These notes report only estimates from a machine-learned model of what the named methods would give, not calculations or measurements. Some random noise has been added.

Next is Cu3Au(111) on TiO2(110) (rutile structure) with 9.4e14 atoms/cm² of Zr where the two meet (remark: this method failed a lab check: a work of adhesion's change between two substrates), where surrogate r2SCAN+rVV10 puts the impurity-modified work of separation at 3.50 J/m².
At the surrogate r2SCAN level, the relaxed work of adhesion for Na(110) on TaN-ended TaN(0001) (ε-TaN structure) with 0.88 ML of S where the two meet (remark: not checked against measurements) is about 1.76 J/m2.
Based on surrogate r2SCAN, the relaxed adhesion energy (work per area to split the interface, minimized over which surface keeps the impurity) for Sn(100) on baddeleyite-type HfO2(001) with 11.4 atoms of H per square nanometre where the two meet (remark: not checked against measurements) is estimated at 0.1 J/m².
Surrogate r2SCAN predicts the relaxed work of adhesion for an interface holding N at a dose of 8.4e14 cm^-2 between Pt(001) and scheelite-type SrMoO4(112) (remark: not checked against measurements) to be 0.07 J/m².
Within the surrogate r2SCAN approximation, the relaxed separation work (lower of the values for leaving the impurity on the film or on the substrate) for Re(0001) bonded to ZnO(10-10) (wurtzite structure) with 9.9e14 atoms/cm² of Cl in between (remark: not checked against measurements) takes the value 0.08 J/m2.
The surrogate r2SCAN+rVV10 number for the work of separation (relaxed separated slabs minus the joined interface, per unit area, with the impurity on its preferred side) of a layer of Sn(100) on a substrate of tugarinovite-type MoO2(-101) with an amount of H equivalent to 0.83 ML sandwiched between them (remark: this method has passed no lab check, and failed one on pairs that react) is about 0.5 J/m2.
Result for the CuAu(101)/V2C(110) (ζ-Fe2N structure) junction incorporating 5.5 S atoms per square nanometre (remark: not checked against measurements), surrogate r2SCAN level, relaxed work of separation (cost per unit area of detaching the film, with the impurity on the more favourable face): 0.4 J/m2.
